Estimated by a model fitted to DFT

Within ML-estimated HSE06, the complex formed by an Au atom occupying a C lattice site and a N atom occupying a C lattice site in 4H-SiC [P6_3mc] is found to have a binding energy (isolated defects minus complex) for (Au_{C}-N_{C})[−] formed from Au_{C}[2−] + N_{C}[+] of 1.31 eV. Within surrogate HSE06, the complex formed by a Sn atom occupying a Ga lattice site and Cr in an interstitial position in gallium nitride (GaN) is found to have a binding energy (isolated defects minus complex) for (Sn_{Ga}-Cr_{i})[4+] formed from Sn_{Ga}[+] + Cr_{i}[3+] of -1.65 eV. Within ML-estimated HSE06, the complex formed by a B atom occupying a Ga lattice site and a N atom occupying a P lattice site in gallium phosphide (GaP) is found to have a binding energy (isolated defects minus complex) for (B_{Ga}-N_{P})[2−] formed from B_{Ga}[0] + N_{P}[0] + 2 e⁻ of -0.13 eV. The complex formed by a C atom occupying a Zn lattice site and a Hf atom occupying a Zn lattice site in zinc oxide (ZnO) was studied in ML-estimated HSE06, where its binding energy (isolated defects minus complex) for neutral pair from neutral constituents equals 1.1 eV. The complex formed by Co in an interstitial position and vanadium in an interstitial position in alpha-Al2O3 was studied in estimated HSE06, where its binding energy (isolated defects minus complex) for (Co_{i}-vanadium_{i})[−] formed from Co_{i}[−] + vanadium_{i}[0] equals 1.48 eV. The complex formed by a Nb atom occupying an Al lattice site and Cl in an interstitial position in aluminum nitride (AlN) was studied in ML-predicted HSE06, where its binding energy (isolated defects minus complex) for neutral pair from neutral constituents equals 2.2 eV. Within ML-HSE06, the complex formed by a Hf vacancy and N in an interstitial position in monoclinic HfO2 is found to have a binding energy (isolated defects minus complex) for neutral pair from neutral constituents of 4.99 eV. The complex formed by an As atom occupying a Si lattice site and a Mg atom occupying a Si lattice site in β-Si3N4 was studied in surrogate HSE06, where its binding energy (isolated defects minus complex) for neutral pair from neutral constituents equals 4.36 eV.